radium yttrium oxide Ra$_{3}$Y$_{2}$O$_{6}$ (space group I4/mmm, No. 139); ML-r2SCAN+U; hole effective mass m$_{h}$* in the (001) plane: 1.30 mₑ